In$_{x}$Ga$_{1-x}$As (x = 0.5)/In$_{0.375}$Al$_{0.625}$As$_{0.75}$P$_{0.25}$ on InP(110); ML-HSE06+SOC (remark: this method failed a lab check); conduction band offset of In$_{0.375}$Al$_{0.625}$As$_{0.75}$P$_{0.25}$ with respect to In$_{0.5}$Ga$_{0.5}$As: 0.68 eV
Si0.875Sn0.125/Si0.1875Ge0.8125 on Si0.6875Ge0.3125(001); ML-HSE06+SOC (remark: this method failed a lab check); conduction band offset of Si$_{0.1875}$Ge$_{0.8125}$ with respect to Si$_{0.875}$Sn$_{0.125}$: 0.33 eV
In$_{x}$Ga$_{1-x}$Sb (x = 0.3125)/Al$_{0.0625}$Ga$_{0.9375}$As$_{0.3125}$Sb$_{0.6875}$ on In$_{0.125}$Al$_{0.875}$Sb(001); ML-HSE06+SOC (remark: this method failed a lab check); conduction band offset of Al$_{0.0625}$Ga$_{0.9375}$As$_{0.3125}$Sb$_{0.6875}$ with respect to In$_{0.3125}$Ga$_{0.6875}$Sb: -0.18 eV
Al$_{0.9375}$Ga$_{0.0625}$As$_{0.3125}$Sb$_{0.6875}$/MgSe on InP(001); ML-HSE06+SOC (remark: this method failed a lab check); conduction band offset of MgSe with respect to Al$_{0.9375}$Ga$_{0.0625}$As$_{0.3125}$Sb$_{0.6875}$: -0.13 eV
Si$_{1-x}$Ge$_{x}$ (x = 0.3125)/Si$_{1-x}$Ge$_{x}$ (x = 0.21875) on Si(110); ML-HSE06+SOC (remark: this method failed a lab check); conduction band offset of Si$_{0.78125}$Ge$_{0.21875}$ with respect to Si$_{0.6875}$Ge$_{0.3125}$: -0.02 eV
In$_{x}$Al$_{1-x}$As (x = 0.625)/Al$_{0.6875}$Ga$_{0.3125}$As$_{0.3125}$Sb$_{0.6875}$ on In$_{0.5625}$Ga$_{0.4375}$As(001); ML-HSE06+SOC (remark: this method failed a lab check); conduction band offset of Al$_{0.6875}$Ga$_{0.3125}$As$_{0.3125}$Sb$_{0.6875}$ with respect to In$_{0.625}$Al$_{0.375}$As: 0.68 eV
InP/CdS$_{0.8125}$Se$_{0.0625}$Te$_{0.125}$ on GaAs$_{0.5}$P$_{0.5}$(001); ML-HSE06+SOC (remark: this method failed a lab check); conduction band offset of CdS$_{0.8125}$Se$_{0.0625}$Te$_{0.125}$ with respect to InP: -0.36 eV
GaAs$_{1-x}$Sb$_{x}$ (x = 0.75)/Ga$_{0.75}$Al$_{0.25}$As$_{0.3125}$P$_{0.6875}$ on In$_{0.25}$Al$_{0.75}$As(001); ML-HSE06+SOC (remark: this method failed a lab check); conduction band offset of Ga$_{0.75}$Al$_{0.25}$As$_{0.3125}$P$_{0.6875}$ with respect to GaAs$_{0.25}$Sb$_{0.75}$: -0.17 eV
Si$_{1-x}$Ge$_{x}$ (x = 0.75)/Si$_{1-x}$Ge$_{x}$ (x = 0.53125) on Ge(110); ML-HSE06+SOC (remark: this method failed a lab check); conduction band offset of Si$_{0.46875}$Ge$_{0.53125}$ with respect to Si$_{0.25}$Ge$_{0.75}$: -0.11 eV
Si$_{0.5}$Ge$_{0.4375}$Sn$_{0.0625}$/Si$_{1-x}$Ge$_{x}$ (x = 0.96875) on Si$_{0.25}$Ge$_{0.75}$(001); ML-HSE06+SOC (remark: this method failed a lab check); conduction band offset of Si$_{0.03125}$Ge$_{0.96875}$ with respect to Si$_{0.5}$Ge$_{0.4375}$Sn$_{0.0625}$: 0.21 eV
In$_{0.5}$Al$_{0.375}$Ga$_{0.125}$As$_{0.4375}$Sb$_{0.5625}$/InAs on GaSb(110); ML-HSE06+SOC (remark: this method failed a lab check); conduction band offset of InAs with respect to In$_{0.5}$Al$_{0.375}$Ga$_{0.125}$As$_{0.4375}$Sb$_{0.5625}$: -0.81 eV
GaAs$_{1-x}$Sb$_{x}$ (x = 0.5625)/GaAs$_{1-x}$Sb$_{x}$ (x = 0.5) on InP(001); ML-HSE06+SOC (remark: this method failed a lab check); conduction band offset of GaAs$_{0.5}$Sb$_{0.5}$ with respect to GaAs$_{0.4375}$Sb$_{0.5625}$: -0.03 eV
In$_{x}$Ga$_{1-x}$Sb (x = 0.1875)/In$_{0.3125}$Al$_{0.4375}$Ga$_{0.25}$Sb on GaSb(001); ML-HSE06+SOC (remark: this method failed a lab check); conduction band offset of In$_{0.3125}$Al$_{0.4375}$Ga$_{0.25}$Sb with respect to In$_{0.1875}$Ga$_{0.8125}$Sb: 0.43 eV
Ge0.9375Sn0.0625/AlAs0.375Sb0.625 on Al0.4375Ga0.5625P(001); ML-HSE06+SOC (remark: this method failed a lab check); conduction band offset of AlAs$_{0.375}$Sb$_{0.625}$ with respect to Ge$_{0.9375}$Sn$_{0.0625}$: -0.37 eV
In0.4375Ga0.5625As/In0.375Al0.5Ga0.125As on InAs(001); ML-HSE06+SOC (remark: this method failed a lab check); conduction band offset of In$_{0.375}$Al$_{0.5}$Ga$_{0.125}$As with respect to In$_{0.4375}$Ga$_{0.5625}$As: 0.52 eV
In0.75Al0.25As/GaAs0.875Sb0.125 on Al0.75Ga0.25Sb(001); ML-HSE06+SOC (remark: this method failed a lab check); conduction band offset of GaAs$_{0.875}$Sb$_{0.125}$ with respect to In$_{0.75}$Al$_{0.25}$As: -0.15 eV
Zn0.4375Cd0.5625Se/Hg0.0625Mg0.9375S on Zn0.25Cd0.75Se(001); ML-HSE06+SOC (remark: this method failed a lab check); conduction band offset of Hg$_{0.0625}$Mg$_{0.9375}$S with respect to Zn$_{0.4375}$Cd$_{0.5625}$Se: 0.77 eV
Si0.15625Ge0.84375/Si0.09375Ge0.90625 on Si0.5Ge0.5(110); ML-HSE06+SOC (remark: this method failed a lab check); conduction band offset of Si$_{0.09375}$Ge$_{0.90625}$ with respect to Si$_{0.15625}$Ge$_{0.84375}$: 0.00 eV
Al0.875Ga0.125Sb/AlSb on AlP0.0625Sb0.9375(001); ML-HSE06+SOC (remark: this method failed a lab check); conduction band offset of AlSb with respect to Al$_{0.875}$Ga$_{0.125}$Sb: 0.01 eV
InAs$_{1-x}$P$_{x}$ (x = 0.0625)/InP on AlSb(001); ML-HSE06+SOC (remark: this method failed a lab check); conduction band offset of InP with respect to InAs$_{0.9375}$P$_{0.0625}$: 0.43 eV
AlAs/In0.25Al0.75N on In0.25Ga0.75N(10−10); ML-HSE06+SOC (remark: this method failed a lab check); conduction band offset of In$_{0.25}$Al$_{0.75}$N with respect to AlAs: -0.13 eV
AlP/In$_{0.6875}$Ga$_{0.3125}$P$_{0.875}$Sb$_{0.125}$ on InP(001); ML-HSE06+SOC (remark: this method failed a lab check); conduction band offset of In$_{0.6875}$Ga$_{0.3125}$P$_{0.875}$Sb$_{0.125}$ with respect to AlP: 0.06 eV
In$_{x}$Ga$_{1-x}$As (x = 0.375)/InAs$_{1-x}$P$_{x}$ (x = 0.6875) on In$_{0.8125}$Al$_{0.1875}$As(001); ML-HSE06+SOC (remark: this method failed a lab check); conduction band offset of InAs$_{0.3125}$P$_{0.6875}$ with respect to In$_{0.375}$Ga$_{0.625}$As: 0.22 eV
Al$_{0.8125}$Ga$_{0.1875}$As$_{0.6875}$P$_{0.3125}$/In$_{0.125}$Al$_{0.125}$Ga$_{0.75}$As$_{0.8125}$Sb$_{0.1875}$ on AlAs$_{0.0625}$P$_{0.9375}$(001); ML-HSE06+SOC (remark: this method failed a lab check); conduction band offset of In$_{0.125}$Al$_{0.125}$Ga$_{0.75}$As$_{0.8125}$Sb$_{0.1875}$ with respect to Al$_{0.8125}$Ga$_{0.1875}$As$_{0.6875}$P$_{0.3125}$: 0.15 eV
In$_{0.3125}$Ga$_{0.6875}$As$_{0.375}$Sb$_{0.625}$/InAs on InAs(001); ML-HSE06+SOC (remark: this method failed a lab check); conduction band offset of InAs with respect to In$_{0.3125}$Ga$_{0.6875}$As$_{0.375}$Sb$_{0.625}$: -0.46 eV
GaAs/GaAs on GaAs(001); ML-HSE06+SOC (remark: this method failed a lab check); conduction band offset of the second layer with respect to the first layer: 0.00 eV
GaAs0.375P0.625/In0.0625Ga0.9375As0.1875P0.8125 on MgS(001); ML-HSE06+SOC (remark: this method failed a lab check); conduction band offset of In$_{0.0625}$Ga$_{0.9375}$As$_{0.1875}$P$_{0.8125}$ with respect to GaAs$_{0.375}$P$_{0.625}$: -0.04 eV
Si$_{1-x}$Ge$_{x}$ (x = 0.25)/Si$_{1-x}$Sn$_{x}$ (x = 0.03125) on Si$_{0.875}$Sn$_{0.125}$(001); ML-HSE06+SOC (remark: this method failed a lab check); conduction band offset of Si$_{0.96875}$Sn$_{0.03125}$ with respect to Si$_{0.75}$Ge$_{0.25}$: -0.13 eV
In$_{x}$Ga$_{1-x}$As (x = 0.8125)/Hg$_{x}$Mg$_{1-x}$Te (x = 0.375) on CdTe(001); ML-HSE06+SOC (remark: this method failed a lab check); conduction band offset of Hg$_{0.375}$Mg$_{0.625}$Te with respect to In$_{0.8125}$Ga$_{0.1875}$As: 1.17 eV
GaAs$_{0.5625}$P$_{0.1875}$Sb$_{0.25}$/In$_{0.5}$Ga$_{0.5}$As$_{0.875}$P$_{0.125}$ on Ge(110); ML-HSE06+SOC (remark: this method failed a lab check); conduction band offset of In$_{0.5}$Ga$_{0.5}$As$_{0.875}$P$_{0.125}$ with respect to GaAs$_{0.5625}$P$_{0.1875}$Sb$_{0.25}$: -0.38 eV
Al$_{x}$Ga$_{1-x}$Sb (x = 0.4375)/In$_{0.125}$Al$_{0.875}$As$_{0.125}$Sb$_{0.875}$ on GaSb(001); ML-HSE06+SOC (remark: this method failed a lab check); conduction band offset of In$_{0.125}$Al$_{0.875}$As$_{0.125}$Sb$_{0.875}$ with respect to Al$_{0.4375}$Ga$_{0.5625}$Sb: 0.08 eV
Al0.5Ga0.5As/In0.1875Ga0.8125As0.3125P0.6875 on Zn0.6875Cd0.3125S(001); ML-HSE06+SOC (remark: this method failed a lab check); conduction band offset of In$_{0.1875}$Ga$_{0.8125}$As$_{0.3125}$P$_{0.6875}$ with respect to Al$_{0.5}$Ga$_{0.5}$As: 0.01 eV